Formula	Space group	System	Method	Remark	Result
GeS₂(110) surface	Ibam	from the bulk band edges	ML-DFT-HSE06	-	conduction band minimum below the vacuum level 4.02 eV
BaH₆Rb₄	Cmcm	-	ML-DFT-r2SCAN	-	mh* along c 2.33 mₑ
Ga₂Mg₃Zn₃	Cmcm	-	ML-DFT-r2SCAN	-	bulk modulus divided by modulus of rigidity 2.24
C₇H₈CuIAg₂O₂	P1̄	-	ML-r²SCAN+rVV10	-	elastic modulus 19.9 GPa
AlF₆RbTl₂	R3̄m	-	ML-DFT-r2SCAN	-	me*[001] 0.89 mₑ
FFeO₅TeZn	P2₁	-	ML-r²SCAN+D4	-	density 5.61 g cm⁻³
TaAl₃/AlGaAs₂(110)	-	-	ML-r²SCAN with HSE06 band edges	this method failed a lab check	p-type Schottky barrier height 0.97 eV
Na₃S₈TeY₃	I2₁2₁2₁	-	ML-r²SCAN+rVV10 and r²SCAN	-	maximum longitudinal piezoelectric stress coefficient 0.27 C/m²
Au₆CrPd₅	Immm	-	ML-DFT-r2SCAN	-	maximum sphere-projected spin moment 3.67 μ_B
C₃Hf₄Pb	P6₃/mmc	-	ML-DFT-r2SCAN	-	cohesive energy (E_coh) 7.36 eV atom⁻¹
B₄La₂Mn₅	C2/m	-	ML-DFT-r2SCAN	-	spin polarization at the Fermi level -6 %
Rb3ZnSr2F9	R-3m	-	ML-r²SCAN+U	-	formation energy with SOC -3.38 eV atom⁻¹